# Neural-network predictions for known or invented materials (not simulated directly)

Crystal; Method; Remark; Dielectric constant κ (static)
a-Si0.74Al0.15B0.11O1.87; ML-DFT (r2SCAN); a learned potential made the glass; 4.06
a-Si0.56Al0.44OxNy (N/(N+O) = 0.65); ML-DFT (r2SCAN); a learned potential made the glass; 8.7